Machine-learning estimates, not calculations

estimated hybrid DFT (HSE06) gives aluminum-site antimony neighboring an aluminum vacancy in AlN (aluminum nitride) a pair binding energy ((Sb_Al-V_Al)^+ formed from Sb_Al^2+ + V_Al^-, positive means attraction) of 1.91 eV.
ML-predicted hybrid DFT (HSE06) predicts that N on Si's site next to interstitial F in zinc-blende SiGe [F-43m] (an ordered alloy) has a pair binding energy ((N_Si-F_i)^0 formed from N_Si^+ + F_i^-, positive means attraction) of 1 eV.
ML-hybrid DFT (HSE06) predicts that Mo on Ga's site next to interstitial C in β-Ga2O3 [C2/m] has a pair binding energy (neutral defects, positive means attraction) of 0.63 eV.
surrogate hybrid DFT (HSE06) gives platinum hopping between interstitial positions in rhombohedral lithium tantalate (neutral charge state) a migration barrier of 1.25 eV.